Estimated by a model fitted to DFT

{"compound": "HoRh(110) [Pm-3m]/MoO2(001) [P42/mnm] interface", "method": "ML-r2SCAN+rVV10", "W_sep [J m⁻²]": 3.01}
{"compound": "Fm-3m Cu(100) on F-43m BeTe(111)B", "method": "ML-r2SCAN+rVV10", "remark": "this method failed a lab check: work of separation", "W_sep [J m⁻²]": 1.39}
{"compound": "ThTe(110) [Pm-3m]/Pd(111) [Fm-3m] interface", "method": "ML-r2SCAN+rVV10", "W_sep [J m⁻²]": 3.72}
{"compound": "Au(001) on HfO2(001) (tetragonal zirconia structure)", "method": "ML-r2SCAN+rVV10", "remark": "this method failed a lab check: a work of adhesion's change between two substrates", "W_sep [J m⁻²]": 0.66}
{"compound": "MoO3(100) (molybdite type) covered by Al3Sc(111)", "method": "ML-r2SCAN+rVV10", "remark": "this method failed a lab check: a work of adhesion's change between two substrates", "W_sep [J m⁻²]": 2.67}
{"compound": "Ca(111) [Fm-3m]/RbErO2(0001) [R-3m] interface", "method": "ML-r2SCAN+rVV10", "remark": "this method failed a lab check: work of separation", "W_sep [J m⁻²]": 0.15}
{"compound": "Co(10-10) [P63/mmc]/In(001) [I4/mmm] interface", "method": "ML-r2SCAN+rVV10", "W_sep [J m⁻²]": 2.33}
{"compound": "TiSb2(110) [I4/mcm]/PdCoO2(0001) [R-3m] interface", "method": "ML-r2SCAN+rVV10", "W_sep [J m⁻²]": 4.08}
{"compound": "BaHCl(001) [P4/nmm]/Zn2SnO4(001) [Imma] [spinel (100)] interface", "method": "ML-r2SCAN+rVV10", "W_sep [J m⁻²]": 0.62}
{"compound": "I4/mcm SrS2(112) on R-3m KSmS2(10-14)", "method": "ML-r2SCAN+rVV10", "W_sep [J m⁻²]": 0.6}
{"compound": "Al(111) on ScB2(10−11) (aluminium diboride structure)", "method": "ML-r2SCAN+rVV10", "remark": "this method has passed no lab check, and failed one on pairs that react", "W_sep [J m⁻²]": 2.32}
{"compound": "Pd(100) [Fm-3m]/Cu2CdGeSe4(001) [I-42m] interface", "method": "ML-r2SCAN+rVV10", "remark": "this method failed a lab check: work of separation", "W_sep [J m⁻²]": 1.74}
{"compound": "BaPd(111) [Cmcm]/Ba2ZnAs2(110) [Ibam] interface", "method": "ML-r2SCAN+rVV10", "remark": "this method failed a lab check: work of separation", "W_sep [J m⁻²]": 0.77}
{"compound": "Pm-3n Mo3Ga(110) on F-43m SiGe(110)", "method": "ML-r2SCAN+rVV10", "remark": "this method failed a lab check: work of separation", "W_sep [J m⁻²]": 3.89}
{"compound": "YGe3(010) [Cmcm]/Ba2In2O5(100) [Ima2] interface", "method": "ML-r2SCAN+rVV10", "remark": "this method failed a lab check: work of separation", "W_sep [J m⁻²]": 3.09}
{"compound": "SrMoO4(001) (scheelite type) covered by NiAl(110)", "method": "ML-r2SCAN+rVV10", "remark": "this method failed a lab check: a work of adhesion's change between two substrates", "W_sep [J m⁻²]": 0.56}